R-3m Ba3V2O8(0001) on P63mc ZnS(0001)A [4H polytype]
functional: ML-r²SCAN+rVV10 with HSE06 band edges
valence offset (film less substrate): 0.63 eV

P4/nmm LiOH(001) on I-42d AgGaTe2(101)
functional: ML-r²SCAN+rVV10 with HSE06 band edges
valence offset (film less substrate): -1.32 eV

cubic Sc2O3(100) on cubic Si(100)
functional: ML-r²SCAN+rVV10 with HSE06 band edges
valence offset (film less substrate): -3.60 eV

trigonal Ag2BaS2(0001) on tetragonal Rb2CaH4(001)
functional: ML-r²SCAN+rVV10 with HSE06 band edges
valence offset (film less substrate): 1.14 eV

F-43m ZnSe(111)A on Pnma SrGd2O4(100), fit 2
functional: ML-r²SCAN+rVV10 with HSE06 band edges
remark: 4f levels left out
valence offset (film less substrate): 1.36 eV

cubic RbI(100) on orthorhombic BaSiN2(010)
functional: ML-r²SCAN+rVV10 with HSE06 band edges
valence offset (film less substrate): -2.68 eV

monoclinic TiS3(10-1) on trigonal SiO2(10-11), coincidence cell 2
functional: ML-r²SCAN+rVV10 with HSE06 band edges
valence offset (film less substrate): 3.78 eV

cubic BP(110) on orthorhombic CaBr2(110)
functional: ML-r²SCAN+rVV10 with HSE06 band edges
valence offset (film less substrate): 2.24 eV

Fm-3m KCl(100) on P-4m2 InGaAs2(100) [zincblende (110)]
functional: ML-r²SCAN+rVV10 with HSE06 band edges
valence offset (film less substrate): -3.35 eV

orthorhombic MgSiN2(120) on tetragonal SnO2(110)
functional: ML-r²SCAN+rVV10 with HSE06 band edges
valence offset (film less substrate): 1.53 eV

cubic AlAs(110) on tetragonal HfO2(001), coincidence cell 2
functional: ML-r²SCAN+rVV10 with HSE06 band edges
valence offset (film less substrate): 3.88 eV

hexagonal MgTe(11-20) on hexagonal AgCoO2(0001)
functional: ML-r²SCAN+rVV10 with HSE06 band edges
valence offset (film less substrate): -0.50 eV

Pbca PdSe2(001) on F-43m TiCoSb(100)
functional: ML-r²SCAN+rVV10 with HSE06 band edges
valence offset (film less substrate): 0.51 eV

tetragonal BiOBr(001) on tetragonal NiF2(100)
functional: ML-r²SCAN+rVV10 with HSE06 band edges
valence offset (film less substrate): 1.31 eV

rock-salt KF(100) on tetragonal CuInS2(101)
functional: ML-r²SCAN+rVV10 with HSE06 band edges
valence offset (film less substrate): -3.16 eV

tetragonal SrWO4(112) on orthorhombic LaOS(110)
functional: ML-r²SCAN+rVV10 with HSE06 band edges
valence offset (film less substrate): -3.96 eV